- potassium yttrium polyphosphate (KYP4O12) (space group C2/c): ML-HSE06 hybrid DFT predicted smallest direct band-gap energy E_g,dir 7.61 eV
- AgOCN (space group C2): ML-r2SCAN meta-GGA predicted smallest direct band-gap energy E_g,dir 3.23 eV
- silver copper chloride AgCuCl3 (space group P21/c): ML-r2SCAN+U+rVV10 predicted smallest direct band-gap energy E_g,dir 0.99 eV
- zinc tungsten oxide Zn3WO6 (space group Pa-3): ML-HSE06 hybrid DFT predicted smallest direct band-gap energy E_g,dir 4.09 eV
- In21GaAs16P6 (space group R3): ML-HSE06 hybrid DFT predicted smallest direct band-gap energy E_g,dir 0.67 eV
- In4Ga3As5S15 (space group P-1): ML-r2SCAN+rVV10 predicted smallest direct band-gap energy E_g,dir 1.53 eV
- Li2ZnPdPtF12 (space group P-1): ML-HSE06 hybrid DFT predicted smallest direct band-gap energy E_g,dir 3.34 eV
- MgNiP2O7 (space group P-1): ML-HSE06 hybrid DFT predicted smallest direct band-gap energy E_g,dir 5.57 eV